Surrogate-model predictions

## PbZrO3(011) with a WN(0001) overlayer
surrogate r²SCAN+rVV10 results
remark: this method failed a lab check: work of separation
work of separation: 2.27 J/m2

## KErTe2(10-14) with a LaH2(110) overlayer
surrogate r²SCAN+rVV10 results
remark: this method failed a lab check: work of separation
work of separation: 0.87 J/m2